Estimated by a model fitted to DFT

| Crystal | Method | Remark | Work of separation [J/m²] |
|---|---|---|---|
| film of tetragonal TiGa$_3$(112) on orthorhombic LaFeO$_3$(100) | ML-estimated r²SCAN+rVV10 | this method failed a lab check: work of separation | 1.51 |